Machine-learning estimates, not calculations

compound, space group, case, method, remark, result
alpha-quartz SiO2, P3221, Be on Si's site next to F on O's site, estimated HSE06, shallow levels aren't counted, transition level above valence band (+1/0) 0.77 eV
monoclinic hafnium(IV) oxide, -, "W hopping between interstitial positions, charge state +3", ML-r²SCAN, -, migration barrier 2.9 eV
bixbyite diindium trioxide, No. 206, Cl_i-Re_In associate, ML-HSE06, -, binding energy (positive if they attract) (Re_In(+3) + Cl_i(+1) → Re_In–Cl_i(+4)) -0.99 eV
wurtzite GaN, P63mc, Si on Ga's site next to a vacancy of N, surrogate HSE06, shallow levels aren't counted, transition level above valence band (+1/0) 2.63 eV
4H-SiC, P63mc, Au on C's site next to S on Si's site, surrogate HSE06, -, binding energy (positive if they attract) (Au_C(-1) + S_Si(+2) → Au_C–S_Si(+1)) 2.65 eV
InGaZnO4, P2/m, "Al on In's site next to Zr on Zn's site, an ordered alloy", ML-predicted HSE06, -, binding energy (positive if they attract) (Fermi level at the valence band's top) 0.05 eV
cubic Sc2O3, Ia-3, Cu on Sc's site next to Te on O's site, surrogate HSE06, -, binding energy (positive if they attract) (Cu_Sc(0) + Te_O(+2) → Cu_Sc–Te_O(+2)) 2.87 eV
zinc-blende GaAs, F-43m, C on As's site next to Cd on Ga's site, ML-estimated HSE06, -, binding energy (positive if they attract) (C_As(-1) + Cd_Ga(-1) → C_As–Cd_Ga(-2)) -0.25 eV
aluminium nitride, -, Ni_i-Be_Al associate, ML-estimated HSE06, -, binding energy (positive if they attract) (Be_Al(-1) + Ni_i(0) → Be_Al–Ni_i(-1)) 0.51 eV
cubic BN, -, Zn incorporated on the B sublattice neighboring a C interstitial defect, surrogate HSE06, shallow levels aren't counted, transition level above valence band (-1/-2) 4.99 eV
alpha-Al2O3, R-3c, "Ti on Al's site next to interstitial vanadium (V, which isn't a vacancy)", ML-predicted HSE06, shallow levels aren't counted, transition level above valence band (+1/0) 5.38 eV
monoclinic ZrO2, P21/c, In on Zr's site next to K on Zr's site, ML-predicted HSE06, -, binding energy (positive if they attract) (In_Zr(-1) + K_Zr(-3) → In_Zr–K_Zr(-4)) -0.31 eV
monoclinic ordered Hf0.5Zr0.5O2, No. 7, "W_Hf-Ge_Hf associate, ordered alloy phase", ML-predicted HSE06, -, binding energy (positive if they attract) (Ge_Hf(-2) + W_Hf(-1) → Ge_Hf–W_Hf(-3)) -0.15 eV
C-type yttrium sesquioxide, -, P_Y-Na_Y associate, ML-predicted HSE06, -, binding energy (positive if they attract) (between neutral defects) 6.83 eV